Surrogate-model predictions

[ML-estimated r2SCAN+rVV10] film of pyrite-type RuTe2 (100) on cubic CdSe (110): work of separation = 0.6 J m-2
[ML-estimated r2SCAN+rVV10] film of hcp Er (10-10) on trigonal HfTe2 (0001): work of separation = 1.7 J m-2
[ML-estimated r2SCAN+rVV10] film of fcc Ag (100) on hexagonal TiB2 (10-11): work of separation = 2.3 J m-2
[ML-estimated r2SCAN+rVV10] film of rhombohedral RbSmO2 (10-14) on cubic LiBr (110): work of separation = 0.6 J m-2
[ML-estimated r2SCAN+rVV10] film of hexagonal LaCu2 (0001) on hexagonal Li3As (0001) (remark: this method failed a lab check: work of separation): work of separation = 1.5 J m-2
[ML-estimated r2SCAN+rVV10] film of cubic HoTl (111) on L12 NbIr3 (111): work of separation = 3.6 J m-2
[ML-estimated r2SCAN+rVV10] Sb(0001) on ZrO2(110) (polar orthorhombic hafnia structure) (remark: this method failed a lab check: a work of adhesion's change between two substrates): work of separation = 0.5 J m-2
[ML-estimated r2SCAN+rVV10] Fm-3m ZrB12(100) on Fd-3m ZnAl2S4(100) (remark: this method failed a lab check: work of separation): work of separation = 1.5 J m-2
[ML-estimated r2SCAN+rVV10] film of cubic KCl (100) on hexagonal MoS2 (0001): work of separation = 0.2 J m-2
[ML-estimated r2SCAN+rVV10] film of cubic LaRh2 (100) on cubic GaP (100) (remark: this method failed a lab check: work of separation): work of separation = 3.6 J m-2
[ML-estimated r2SCAN+rVV10] P63/mmc Ho(10-11) on P63/mcm Ti5Si3(0001): work of separation = 2.9 J m-2
[ML-estimated r2SCAN+rVV10] film of hexagonal TaSi2 (0001) on cubic LaPt2 (111): work of separation = 3.3 J m-2
[ML-estimated r2SCAN+rVV10] P63/mmc Ru(10-11) on Fm-3m HoS(100): work of separation = 2.6 J m-2
[ML-estimated r2SCAN+rVV10] film of rhombohedral Bi2GeTe4 (0001) on cubic SrSe (100): work of separation = 0.3 J m-2
[ML-estimated r2SCAN+rVV10] film of hexagonal NiSb (0001) on cubic Ge (111) (remark: this method failed a lab check: work of separation): work of separation = 3 J m-2
[ML-estimated r2SCAN+rVV10] film of β-Ta2N (10-10) on tetragonal TiSb2 (112): work of separation = 3.3 J m-2
[ML-estimated r2SCAN+rVV10] film of cubic Fe3O4 (100) on orthorhombic Sr3P4 (100) (remark: this method failed a lab check: work of separation): work of separation = 1.1 J m-2
[ML-estimated r2SCAN+rVV10] P4/nmm BiOBr(001) on Cmme Pb2OClF(111): work of separation = 0.2 J m-2
[ML-estimated r2SCAN+rVV10] film of α-Po (100) on cubic NaF (100) (remark: this method failed a lab check: work of separation): work of separation = 0.2 J m-2
[ML-estimated r2SCAN+rVV10] P-3m1 MgBe2N2(0001) on P63/mmc MoTe2(0001): work of separation = 0.4 J m-2
[ML-estimated r2SCAN+rVV10] Cmcm CrB(010) on Fm-3m Cu(111): work of separation = 3.6 J m-2
[ML-estimated r2SCAN+rVV10] Ga (010)/RuB2 (110) interface (remark: this method has passed no lab check, and failed one on pairs that react): work of separation = 2.4 J m-2
[ML-estimated r2SCAN+rVV10] film of orthorhombic FeAl3Si2 (001) on C49 ZrSi2 (010): work of separation = 3.1 J m-2
[ML-estimated r2SCAN+rVV10] film of orthorhombic InGaN2 (010) [wurtzite (10-10)] on rhombohedral La4Ti3O12 (0001): work of separation = 1.3 J m-2